These calculated values have been blurred a little, so none is exact.

Note that the approximate DFT (r2SCAN) binding energy (positive if they attract) (Al_Si(0) + v_O(+2) → Al_Si–v_O(+2)) for an aluminum-on-silicon substitution next to a vacant oxygen site in zircon (ZrSiO₄) is about 0.89 eV.
Result for In on Si's site next to interstitial Co in diamond cubic Si (Fd-3m), approximate hybrid DFT (HSE06) level, binding energy (positive if they attract) (Fermi level at mid-gap): about 0.71 eV.
The predicted binding energy (positive if they attract) (Si_B(+1) + v_B(-1) → Si_B–v_B(0)) for a silicon-on-boron substitution next to a vacant boron site in c-BN, using approximate DFT (r2SCAN), is 1.6 eV.
Within approximate PBE0, the binding energy (positive if they attract) (Ta_Hf(0) + v_O(0) → Ta_Hf–v_O(0)) for a tantalum-on-hafnium substitution next to a vacant oxygen site in HfZrO₄ (#7, chemically ordered alloy) comes to 0.4 eV.
Our approximate DFT (r2SCAN) estimate of the binding energy (positive if they attract) (N_O(-1) + v_O(0) → N_O–v_O(-1)) for a nitrogen-on-oxygen substitution next to a vacant oxygen site in A-La₂O₃ (remark: a level of N_O–v_O may be missing) is -0.10 eV.
For an aluminum-on-gallium substitution next to a vacant oxygen site in InGaZnO₄ (#10, chemically ordered alloy), the approximate hybrid DFT (HSE06) binding energy (positive if they attract) (Al_Ga(0) + v_O(+2) → Al_Ga–v_O(+2)) is about 0.5 eV.
